# Learned estimates of DFT results for materials that may not exist

amorphous Si40Y39Mg21 oxide / an ML model of a learned potential / ρ 3.76 g/cm^3
amorphous GeTaON (33.1 at.% Ge, 2.5 at.% Ta, 48.3 at.% O and 16.1 at.% N) / an ML model of a learned potential / ρ 4.04 g/cm^3
amorphous silicon aluminum lanthanum oxide (Si0.62Al0.28La0.1O1.81) / an ML model of a learned potential / ρ 2.77 g/cm^3
amorphous silicon lanthanum magnesium oxide (Si0.7La0.23Mg0.07O1.815) / an ML model of a learned potential / ρ 3.29 g/cm^3
amorphous As69Al28Sc3 oxide / an ML model of a learned potential / ρ 3.30 g/cm^3
amorphous As-S-Ga-Si (39 at.% S, 20 at.% Ga and 2 at.% Si, balance As) / an ML model of a learned potential / ρ 3.72 g/cm^3
amorphous As76La17Ta7 oxide / an ML model of a learned potential / ρ 4.38 g/cm^3
amorphous Te-Ge-Si (9 at.% Ge and 8 at.% Si, balance Te) / an ML model of a learned potential / ρ 5.25 g/cm^3